Surrogate-model predictions for real and hypothetical materials.

ML-r2SCAN predicts that Bi3In4S10 (space group P-1) has a mean electron mass of 0.79 electron masses.